# Surrogate-model predictions for known or invented materials (not calculations)

* orthorhombic Ti₃Mo₄Ru₂ (010) surface (Pmm2): ML-DFT-r2SCAN surface energy 2.8 J m-2
* amorphous C60Zr40 oxide: ML-DFT-r2SCAN (remark: a learned potential made the glass) dielectric constant κ (static) 10
* SiCl4 (C2/m): ML-r2SCAN+rVV10 (remark: without LO-TO splitting) highest Γ-point phonon frequency 609 cm^-1
* rhombohedral MgAl₁₀O₁₆ (11-20) surface (R3m), from the bulk band edges: ML-DFT-r2SCAN VBM depth below vacuum 7.2 eV
* V₃Ge contact to InP(110): ML-DFT-r2SCAN interface energy E_int 0.5 J m-2
* monoclinic Li₂CeSe₃ (C2/m), for T = 300 K: ML-DFT-r2SCAN kL (no isotope scattering) 1.3 W/m·K
* orthorhombic LiZn₂O₂F (Cmc2₁): ML-DFT-r2SCAN static εr 7
* cubic Ta₂NiFe (111) surface (Fm-3m): ML-DFT-r2SCAN WF 4.1 eV